A fitted model's guesses for materials that may not exist (not first-principles results).

With ML-r2SCAN+SOC, we obtain for Sr2Ti3As4O18 (P21/c) a valence-band spin-splitting coefficient α of 0.000 eV Å.
Calculations on O₈P₂Pb₃ (C2, #5) with ML-r2SCAN+SOC yield a valence-band spin-splitting coefficient α of 0.104 eV Å.
With ML-r2SCAN+SOC, we obtain for C₈H₁₉NO₈ (P1̄, #2) a valence-band spin-splitting coefficient α of 0.000 eV Å.
With ML-r2SCAN+SOC, we obtain for CaCl₆Pd (P3̄1c, #163) a valence-band spin-splitting coefficient α of 0.000 eV Å.
Calculations on K2La2Nb2H4Cl21 (P-1) with ML-r2SCAN+SOC yield a valence-band spin-splitting coefficient α of 0.000 eV Å.
With ML-r2SCAN+SOC, we obtain for C₂₂H₁₀Cl₂F₄ (P1̄, #2) a valence-band spin-splitting coefficient α of 0.000 eV Å.
Calculations on MgNiO₆Pr₂ (P31c, #159) with ML-r2SCAN+SOC yield a valence-band spin-splitting coefficient α of 0.065 eV Å.
Calculations on NaLuMo2O8 (I-4) with ML-r2SCAN+SOC yield a valence-band spin-splitting coefficient α of 0.070 eV Å.
With ML-r2SCAN+SOC, we obtain for C9H14BrNO6 (C2/c) a valence-band spin-splitting coefficient α of 0.000 eV Å.
Calculations on Cl₇Ge₂Rb₂Tl (C2/m, #12) with ML-r2SCAN+SOC yield a valence-band spin-splitting coefficient α of 0.000 eV Å.
Calculations on CsH₂Sc (Cmcm, #63) with ML-r2SCAN+SOC yield a valence-band spin-splitting coefficient α of 0.000 eV Å.
Calculations on AgCl₃K₂ (Pnma, #62) with ML-r2SCAN+SOC yield a valence-band spin-splitting coefficient α of 0.000 eV Å.
With ML-r2SCAN+SOC, we obtain for B₅BaNa₃O₁₀ (P1̄, #2) a valence-band spin-splitting coefficient α of 0.000 eV Å.
With ML-r2SCAN+SOC, we obtain for AlBiMgTe₄ (I4̄, #82) a valence-band spin-splitting coefficient α of 0.389 eV Å.
Calculations on BBe₆N₄O₄P (Pmn2₁, #31) with ML-r2SCAN+SOC yield a valence-band spin-splitting coefficient α of 0.037 eV Å.
Calculations on BaCu₂Se₂ (Pnma, #62) with ML-r2SCAN+SOC yield a valence-band spin-splitting coefficient α of 0.000 eV Å.
Calculations on CaSrF4 (F222) with ML-r2SCAN+SOC yield a valence-band spin-splitting coefficient α of 0.066 eV Å.
Calculations on BiCa₃LiO₆ (C2/c, #15) with ML-r2SCAN+SOC yield a valence-band spin-splitting coefficient α of 0.000 eV Å.
With ML-r2SCAN+SOC, we obtain for LaLi₂N₄Re (Pmn2₁, #31) a valence-band spin-splitting coefficient α of 0.079 eV Å.
Calculations on Br₃GaNa (P1̄, #2) with ML-r2SCAN+SOC yield a valence-band spin-splitting coefficient α of 0.000 eV Å.
Calculations on LiO₉P₃Sr (P1̄, #2) with ML-r2SCAN+SOC yield a valence-band spin-splitting coefficient α of 0.000 eV Å.
Calculations on K₂MgO₂ (Ibam, #72) with ML-r2SCAN+SOC yield a valence-band spin-splitting coefficient α of 0.000 eV Å.
With ML-r2SCAN+SOC, we obtain for Ge7H7ZnNO6 (C2/c) a valence-band spin-splitting coefficient α of 0.000 eV Å.
Calculations on GdY2N3 (P-3m1) with ML-r2SCAN+SOC yield a valence-band spin-splitting coefficient α of 0.000 eV Å.